Surrogate-model predictions

compound & symmetry & case & method & result \\
\hline
β-Si3N4 & - & nearest-neighbour configuration of the Na interstitial and the H_i defect & ML-predicted HSE06 & binding energy (attraction positive) for H_i(+1) + Na_i(+1) → H_i–Na_i(+2) -0.57 eV \\
bixbyite In2O3 & Ia-3 & one In atom in an interstitial position and one Mg atom in place of a host In atom on neighbouring sites & surrogate HSE06 & binding energy evaluated at the host's own trapped hole's level 1.71 eV \\
wurtzite GaN & P63mc & Sr on Ga's site next to interstitial F & surrogate HSE06 & charge-conserving binding energy for Sr_Ga(0) + F_i(+1) → Sr_Ga–F_i(+1) 0.99 eV \\
wurtzite ZnO & P63mc & substitutional N on the O site and the Na_i defect on neighbouring sites & ML-HSE06 & energy gain upon N_O(0) + Na_i(+1) → N_O–Na_i(+1) 0.11 eV \\
4H-SiC & - & Mg_Si substitutional defect directly beside a single S atom replacing C & ML-HSE06 & binding energy (attraction positive) for Mg_Si(-2) + S_C(+2) → Mg_Si–S_C(0) 2.67 eV \\
InGaZnO4 & P2/m & complex of fluorine on the oxygen site and an antimony atom occupying an indium site, an ordered alloy & ML-estimated HSE06 & binding energy evaluated at mid-gap -0.94 eV \\
HfZrO4 & Pc & extra, interstitial Hf atom next to interstitial O, an ordered alloy & estimated HSE06 & binding energy of the neutral pair 5.61 eV \\
monoclinic HfO2 & P21/c & nearest-neighbor pair of a sodium interstitial and barium at a hafnium site & estimated HSE06 & defect-pair binding energy for Ba_Hf(0) + Na_i(+1) → Ba_Hf–Na_i(+1) 0.37 eV \\
2H-WSe2 & P63/mmc & one Sn atom in place of a host W atom directly beside substitutional Cl on the Se site & ML-HSE06 & pair binding energy for a Fermi level at mid-gap 1.35 eV \\
zinc-blende GaP & - & aluminum at a gallium site next to interstitial chlorine & ML-predicted HSE06 & binding energy in the neutral charge state 0.3 eV \\
β-Ga2O3 & - & nearest-neighbor pair of a vacancy on the Ga site and substitutional Sr on the Ga sublattice & surrogate HSE06 & binding energy for Sr_Ga(-1) + v_Ga(-2) → Sr_Ga–v_Ga(-3) 0.14 eV \\
cuprite (Cu2O) & - & complex of a silicon atom occupying a copper site and silicon in place of one copper atom & estimated HSE06 & energy released by the reaction Si_Cu(0) + Si_Cu(+1) → Si_Cu–Si_Cu(+1) 0.18 eV \\
quartz-type GeO2 & - & one H atom in an interstitial position adjacent to an extra K atom between lattice sites & estimated HSE06 & equilibrium binding energy at the conduction band's bottom 0.64 eV \\
zinc-blende InP & - & As in place of one In atom next to Ge substituting for In & ML-HSE06 & association energy for As_In(+1) + Ge_In(+1) → As_In–Ge_In(+2) -0.22 eV \\
monoclinic ZrO2 & - & single In atom replacing Zr with Ga on the Zr sublattice as its nearest neighbour & ML-estimated HSE06 & energy lowering upon pairing, Ga_Zr(0) + In_Zr(0) → Ga_Zr–In_Zr(0) 1.36 eV \\
zinc-blende SiGe & F-43m & Ga_Si substitutional defect directly beside an extra Na atom between lattice sites, an ordered alloy & ML-HSE06 & binding energy of the neutral pair 1.54 eV \\